1. KSr4In2Co3O12 (P1), (001) surface: ML-RPBE adsorption energy of H by RPBE -1.1 eV
2. Al2V9Mo2Rh5 (No. 129): ML-r2SCAN bulk modulus 215 GPa